# ML estimates for real and hypothetical materials

When YScRhZn [P4<sub>2</sub>/nnm] is calculated with ML-r2SCAN, the reflectivity at 450 nm is 37.5 %.

We ran ML-r2SCAN on LaY<sub>3</sub>B<sub>24</sub> [Cmmm] and found that its reflectivity at 450 nm is 26.7 %.

When Ca2Au4Rh3 [Cmce] is calculated with ML-r2SCAN, the reflectivity at 450 nm is 53.9 %.

When Nb<sub>2</sub>Ga<sub>7</sub>Ag<sub>2</sub>Au<sub>2</sub> [P-62m] is calculated with ML-r2SCAN, the reflectivity at 450 nm is 57.2 %.

We ran ML-r2SCAN on Ca<sub>2</sub>Pt<sub>2</sub>In [Immm] and found that its reflectivity at 450 nm is 41.2 %.

When IrRu<sub>3</sub>In<sub>4</sub> [P4/mmm] is calculated with ML-r2SCAN, the reflectivity at 450 nm is 42.0 %.

We ran ML-r2SCAN on YbPtGa [Pnma] and found that its reflectivity at 450 nm is 48.1 %.

When TaRhC<sub>3</sub> [Ama2] is calculated with ML-r²SCAN+rVV10, the reflectivity at 450 nm is 44.7 %.

When Sr<sub>2</sub>RhGe [R3m] is calculated with ML-r²SCAN+rVV10, the reflectivity at 450 nm is 48.3 %.

We ran ML-r²SCAN+rVV10 on Pb<sub>2</sub>SbTe [I4<sub>1</sub>/amd] and found that its reflectivity at 450 nm is 71.6 %.

When YHf<sub>8</sub>Ge<sub>3</sub>Se<sub>2</sub>N<sub>4</sub> [P-3] is calculated with ML-r2SCAN, the reflectivity at 450 nm is 45.3 %.

When Ni<sub>2</sub>GaAs [P2<sub>1</sub>] is calculated with ML-r2SCAN, the reflectivity at 450 nm is 51.4 %.

We ran ML-r2SCAN on Ba<sub>2</sub>Mg<sub>6</sub>PdGa [R-3m] and found that its reflectivity at 450 nm is 61.8 %.

When Au<sub>3</sub>Rh<sub>2</sub>Cu [P4/mmm] is calculated with ML-r2SCAN, the reflectivity at 450 nm is 61.3 %.

We ran ML-r2SCAN on Ti3FeSi7Ni [P-3m1] and found that its reflectivity at 450 nm is 48.8 %.

When Al<sub>3</sub>Si [Pm-3m] is calculated with ML-r2SCAN, the reflectivity at 450 nm is 90.3 %.

We ran ML-r2SCAN on NdPt4Ge12 [Im-3] and found that its reflectivity at 450 nm is 53.2 %.

We ran ML-r2SCAN on Zn<sub>8</sub>Ge<sub>2</sub>Te<sub>8</sub>RuRh<sub>8</sub> [C2/m] and found that its reflectivity at 450 nm is 45.7 %.

We ran ML-r2SCAN on YRhAl<sub>5</sub> [P4/mmm] and found that its reflectivity at 450 nm is 50.4 %.

When CoNi6N [R-3] is calculated with ML-r2SCAN, the reflectivity at 450 nm is 53.4 %.

We ran ML-r2SCAN on La<sub>2</sub>NiRhSn<sub>4</sub> [Amm2] and found that its reflectivity at 450 nm is 43.1 %.

When Zr<sub>2</sub>CSe [R3m] is calculated with ML-r2SCAN, the reflectivity at 450 nm is 35.7 %.

We ran ML-r2SCAN on Ni2ScC2 [C2/m] and found that its reflectivity at 450 nm is 42.2 %.

We ran ML-r2SCAN on La<sub>3</sub>In<sub>11</sub>Rh<sub>8</sub>Au [P3] and found that its reflectivity at 450 nm is 49.7 %.

When SrPtSeAs<sub>2</sub> [P2<sub>1</sub>/m] is calculated with ML-r²SCAN+rVV10, the reflectivity at 450 nm is 37.4 %.

We ran ML-r2SCAN on Sm3GaC [Pm-3m] and found that its reflectivity at 450 nm is 50.4 %.

When AcIr2Sn [C2] is calculated with ML-r2SCAN, the reflectivity at 450 nm is 49.7 %.

We ran ML-r2SCAN on Y6CuAl5 [Cmmm] and found that its reflectivity at 450 nm is 56.2 %.

We ran ML-r2SCAN on La3MgGa2 [P4/mmm] and found that its reflectivity at 450 nm is 60.5 %.

When Ba<sub>6</sub>Si<sub>2</sub>Bi [Immm] is calculated with ML-r2SCAN, the reflectivity at 450 nm is 39.9 %.

We ran ML-r2SCAN on Sc2ZnRu [P4/mmm] and found that its reflectivity at 450 nm is 45.4 %.

When Ca<sub>2</sub>MgIr<sub>4</sub>Ga<sub>3</sub> [P-4m2] is calculated with ML-r2SCAN, the reflectivity at 450 nm is 54.6 %.